{"formula": "Sr3Al3Ge2SbO14", "sg": "P321", "case": "at 300 K", "xc": "ML-r2SCAN", "monoisotopic lattice thermal conductivity [W/mK]": 2.54}
{"formula": "Ga2Mo3O12", "sg": "R-3c", "xc": "ML-HSE06", "predicted VBM–CBM gap [eV]": 5.39}
{"formula": "Ag₁₂Cd₃MgTe₄As₃", "sg": "No. 164", "xc": "ML-r2SCAN", "shear modulus [GPa]": 14.9}
{"formula": "Al₄C₂SeS", "sg": "No. 82", "case": "Co substitutional on Al (Co_Al), under the most favorable growth conditions for the defect", "xc": "ML-r2SCAN with HSE06 band edges", "remark": "further charges may be stable", "midgap formation energy [eV]": 3.02}
{"formula": "AlSi₃N₅", "sg": "No. 173", "xc": "ML-r2SCAN", "m_e* [m₀]": 0.56}
{"formula": "Ni₃Gd₂SmSe₆O₃", "sg": "No. 160", "xc": "ML-r2SCAN", "formation energy from the elements [eV per atom]": -1.71}
{"formula": "Zn₂Y₂O₅", "sg": "No. 61", "xc": "ML-HSE06", "electronic dielectric constant": 3.75}
{"formula": "Sr2Mg3TiZn6Au3", "sg": "P2", "xc": "ML-r2SCAN", "Drude plasma frequency [eV]": 3.09}
{"formula": "Ir₇AlCr₈F₄₈", "sg": "No. 148", "xc": "ML-r2SCAN", "predicted VBM–CBM gap [eV]": 0.78}
{"formula": "Y₅Sn₃–6H-SiC(0001) interface", "xc": "ML-r2SCAN with HSE06 band edges", "remark": "this method failed a lab check", "n-type barrier height [eV]": 0.88}
{"formula": "Nb4VNi3Ir12", "sg": "P4/mmm", "case": "(100) surface", "xc": "ML-r2SCAN", "surface energy σ [J/m^2]": 2.95}
{"formula": "Al₄S", "sg": "No. 166", "xc": "ML-r2SCAN", "electrical resistivity at 300 K [μΩ-cm]": 8.6}
{"formula": "NbNpO₄", "sg": "No. 15", "xc": "ML-r2SCAN, with HSE06's ε∞", "ε_s": 25.0}
{"formula": "CsFrS", "sg": "No. 129", "xc": "ML-r2SCAN", "shear modulus [GPa]": 5.2}
{"formula": "SrMg₂GeMoO₈", "sg": "No. 12", "case": "(311̄) slab, from the bulk band edges", "xc": "ML-HSE06", "ionization potential [eV]": 8.07}
{"formula": "Ba₃O₄", "sg": "No. 129", "xc": "ML-r2SCAN+U", "bulk elastic modulus [GPa]": 68}